Estimated by a model fitted to DFT

periclase (magnesium oxide), Be at the Mg position paired with a missing O atom by ML-HSE06 hybrid DFT -> pairing energy (> 0 is attractive) for Be(Mg)^{0} + v(O)^{+} -> (Be(Mg)–v(O))^{+} 0.52 eV
monoclinic hafnium oxide [P21/c, #14], Se at the O position paired with a missing O atom by ML-estimated HSE06 hybrid DFT -> pairing energy (> 0 is attractive) for Se(O)^{0} + v(O)^{+} -> (Se(O)–v(O))^{+} 0.9 eV
quartz (silica) [P3221, #154], Mg at the Si position paired with a Cu interstitial by ML-HSE06 hybrid DFT -> pairing energy (> 0 is attractive) for Mg(Si)^{2-} + Cu(i)^{+} -> (Mg(Si)–Cu(i))^{-} 2.9 eV
wurtzite ZnO [P63mc], Ga on O's site next to interstitial Cr by surrogate HSE06 hybrid DFT -> pairing energy (> 0 is attractive) for Ga(O)^{+} + Cr(i)^{+} -> (Ga(O)–Cr(i))^{2+} 1.21 eV
tetragonal rutile tin dioxide, Al at the Sn position paired with Ca at the Sn position by ML-estimated HSE06 hybrid DFT -> pairing energy (> 0 is attractive) for Al(Sn)^{-} + Ca(Sn)^{-} -> (Al(Sn)–Ca(Sn))^{2-} 0.26 eV
ZB indium phosphide, Cd at the In position paired with Ga at the In position by ML-predicted HSE06 hybrid DFT -> pairing energy (> 0 is attractive) for Cd(In)^{-} + Ga(In)^{0} -> (Cd(In)–Ga(In))^{-} 0.01 eV
sinoite (disilicon dinitride oxide), Na at the Si position paired with P at the Si position by surrogate HSE06 hybrid DFT -> pairing energy (> 0 is attractive) for Na(Si)^{-} + P(Si)^{+} -> (Na(Si)–P(Si))^{0} 1.61 eV
m-zirconia, Sc at the Zr position paired with the O self-interstitial by surrogate HSE06 hybrid DFT -> pairing energy (> 0 is attractive) for Sc(Zr)^{-} + O(i)^{+} -> (Sc(Zr)–O(i))^{0} 0.54 eV
diamond cubic Si [Fd-3m], Al on Si's site next to interstitial vanadium (V, which isn't a vacancy) by ML-predicted HSE06 hybrid DFT -> pairing energy (> 0 is attractive) for neutral pair from neutral constituents 1.69 eV
hexagonal lanthanum oxide, Zr at the La position paired with a Mn interstitial by ML-estimated HSE06 hybrid DFT -> pairing energy (> 0 is attractive) for Zr(La)^{+} + Mn(i)^{0} -> (Zr(La)–Mn(i))^{+} 0.53 eV
β-silicon carbide, Ga at the C position paired with a F interstitial by ML-estimated HSE06 hybrid DFT -> pairing energy (> 0 is attractive) for EF = Ev + Eg/2 0.98 eV
2H-aluminum nitride, missing Al atom paired with the N self-interstitial by estimated HSE06 hybrid DFT -> pairing energy (> 0 is attractive) for v(Al)^{+} + N(i)^{+} -> (v(Al)–N(i))^{2+} 3.84 eV
anatase TiO2 [I41/amd], C on O's site next to interstitial Cu by surrogate HSE06 hybrid DFT -> pairing energy (> 0 is attractive) for C(O)^{+} + Cu(i)^{+} -> (C(O)–Cu(i))^{2+} 0.54 eV
HZO [Pc, #7], Hf on the Zr site paired with O on the Zr site, an ordered alloy by ML-predicted HSE06 hybrid DFT -> pairing energy (> 0 is attractive) for Hf(Zr)^{-} + O(Zr)^{5-} -> (Hf(Zr)–O(Zr))^{6-} 0.65 eV
zincblende cadmium telluride, Cl interstitial paired with a Fe interstitial by ML-predicted HSE06 hybrid DFT -> pairing energy (> 0 is attractive) for neutral pair from neutral constituents 1.04 eV
zincblende zinc sulfide [F-43m, #216], B at the Zn position paired with In at the Zn position by ML-HSE06 hybrid DFT -> pairing energy (> 0 is attractive) for p-type limit, EF = Ev -0.23 eV
zincblende gallium arsenide [F-43m, #216], Hf at the Ga position paired with Te at the As position by ML-estimated HSE06 hybrid DFT -> pairing energy (> 0 is attractive) for Hf(Ga)^{+} + Te(As)^{+} + 2 e⁻ -> (Hf(Ga)–Te(As))^{0} -0.08 eV
cubic diamond (carbon), Ti on a lattice site paired with a H interstitial by ML-predicted HSE06 hybrid DFT -> pairing energy (> 0 is attractive) for Ti(C)^{0} + H(i)^{0} -> (Ti(C)–H(i))^{0} 0.44 eV
bixbyite indium oxide [Ia-3, #206], Na at the In position paired with P at the O position by ML-estimated HSE06 hybrid DFT -> pairing energy (> 0 is attractive) for Na(In)^{2-} + P(O)^{3+} -> (Na(In)–P(O))^{+} 3.55 eV
cuprite cuprous oxide, La at the Cu position paired with Mg at the Cu position by ML-HSE06 hybrid DFT -> pairing energy (> 0 is attractive) for neutral pair from neutral constituents 0.3 eV
2H-WSe2 [P63/mmc], Ge on W's site next to Sr on W's site by ML-estimated HSE06 hybrid DFT -> pairing energy (> 0 is attractive) for Ge(W)^{0} + Sr(W)^{+} -> (Ge(W)–Sr(W))^{+} 0.73 eV
diamond-cubic germanium, In on a lattice site paired with a Cr interstitial by surrogate HSE06 hybrid DFT -> pairing energy (> 0 is attractive) for In(Ge)^{-} + Cr(i)^{2+} -> (In(Ge)–Cr(i))^{+} 0.82 eV
wurtzite gallium nitride [P63mc, #186], La at the Ga position paired with Zn at the Ga position by ML-predicted HSE06 hybrid DFT -> pairing energy (> 0 is attractive) for EF = Ev + Eg/2 0.1 eV
alpha-quartz germanium dioxide [P3121, #152], P at the O position paired with a K interstitial by ML-estimated HSE06 hybrid DFT -> pairing energy (> 0 is attractive) for neutral pair from neutral constituents 3.25 eV
2H-molybdenum disulfide, F at the S position paired with a C interstitial by surrogate HSE06 hybrid DFT -> pairing energy (> 0 is attractive) for neutral pair from neutral constituents 1.63 eV
IGZO [P2/m, #10], Br at the O position paired with Y at the Zn position, an ordered alloy by ML-estimated HSE06 hybrid DFT -> pairing energy (> 0 is attractive) for Br(O)^{+} + Y(Zn)^{+} -> (Br(O)–Y(Zn))^{2+} -0.31 eV
α-Al2O3 [R-3c], vacancy of O next to interstitial Ni by ML-HSE06 hybrid DFT -> pairing energy (> 0 is attractive) for v(O)^{2+} + Ni(i)^{3+} -> (v(O)–Ni(i))^{5+} -2.03 eV
zircon-type ZrSiO4, W at the Si position paired with the Si self-interstitial by surrogate HSE06 hybrid DFT -> pairing energy (> 0 is attractive) for p-type limit, EF = Ev -2.26 eV
cubic Y2O3 [Ia-3], vacancy of O next to interstitial Fe by surrogate HSE06 hybrid DFT -> pairing energy (> 0 is attractive) for neutral pair from neutral constituents 0.65 eV
BN [F-43m], Re on B's site next to interstitial O by ML-estimated HSE06 hybrid DFT -> pairing energy (> 0 is attractive) for Re(B)^{0} + O(i)^{0} -> (Re(B)–O(i))^{0} 2.54 eV